# Surrogate-model predictions for materials that may not exist (not calculations)

crystal	space group	case	functional	remark	result
a-B-H (37 at.% H, balance B, density 2.675 g/cm³)	-	-	ML-r2SCAN+rVV10	a learned potential made the glass	elastic modulus 466 GPa
amorphous Ta97Al3 oxynitride with 26% N	-	-	an ML model of a learned potential	-	dens. 6.09 g/cc
Pr3TaO4Br6(001) slab	No. 15	from the bulk band edges	ML-DFT-HSE06	4f levels left out	VBM depth below vacuum 8.03 eV
InGaSb2 (112) [zincblende (110)] with an α-W (100) overlayer	-	-	ML-r2SCAN+rVV10 with HSE06 band edges	this method failed a lab check	n-type Schottky barrier height 0.04 eV
TaO(BO3)	No. 38	(010) surface plane	ML-r2SCAN+rVV10	-	VBM depth below vacuum 7.73 eV
Ta6Si	No. 65	neutral Ta vacancy (V(Ta)), Ta-rich	ML-DFT-r2SCAN	-	formation energy E_f 2.59 eV
sodium metaphosphate(001) slab	No. 14	from the bulk band edges	ML-DFT-HSE06	-	VBM depth below vacuum 8.47 eV
N2H6OS	No. 14	-	ML-r2SCAN+rVV10	-	hole mass 6.0 m_0
amorphous Al45W43Nb12 oxide	-	-	ML-r2SCAN+rVV10	a learned potential made the glass	energy of formation -2.63 eV atom⁻¹
MnCo3Ni6Ag3Rh3	No. 31	-	ML-DFT-r2SCAN	-	intraband plasma frequency 4.31 eV
In0.625Al0.375As0.625P0.375/In0.1875Al0.25Ga0.5625As0.3125Sb0.6875 interface, (001) orientation, at the in-plane lattice constant of InP	-	-	ML-HSE06 + SOC	this method failed a lab check	ΔE_v (first layer relative to the second layer) -0.89 eV
RbScMo2O8	No. 164	-	ML-DFT-r2SCAN	-	compression modulus 32.5 GPa
Co(VO)2(PO4)2	No. 14	-	ML-r2SCAN+U and HSE06	-	high-frequency dielectric constant ε_∞ 3.64
Fr2RbSb	No. 225	-	ML-r2SCAN+rVV10	-	compression modulus 13.6 GPa
Ba8Cu3Al	No. 166	-	ML-r2SCAN+rVV10	-	compression modulus 11.7 GPa
Cs4SrScHg3F15	No. 18	-	ML-DFT-r2SCAN	-	electron effective mass 0.74 m_0
CsNdCdSe3	No. 63	-	ML-r2SCAN+rVV10	-	Tr(κ_L)/3 of the isotopically pure material at room temperature (BTE, r2SCAN functional) 1.13 W m-1 K-1
BaIrPtGa2	No. 129	neutral Pt vacancy (V(Pt)), Pt-rich	ML-DFT-r2SCAN	-	formation energy E_f 1.88 eV
Zn0.625Cd0.375Te/InAs interface, (001) orientation, at the in-plane lattice constant of In0.0625Ga0.9375Sb	-	-	ML-HSE06 + SOC	this method failed a lab check	ΔE_c (second layer relative to the first layer) -1.33 eV
Gd2H4SeBr2O3	P21	-	ML-r2SCAN+rVV10	-	hole mass 2.07 m_0
La4GaTe2Se	P-31m	-	ML-r2SCAN+rVV10	-	predicted E_g 0.00 eV
Ag24SnIr7SeO7	No. 63	-	ML-DFT-r2SCAN	-	compression modulus 132 GPa
RuAl (110) contact to PtSe2 monolayer	-	-	ML-r2SCAN+rVV10	-	unrelaxed separation energy per unit area 1.81 J/m2
a-Si0.35Ti0.31P0.18Ge0.16O2.09	-	-	ML-r2SCAN+rVV10	a learned potential made the glass	elastic modulus 62 GPa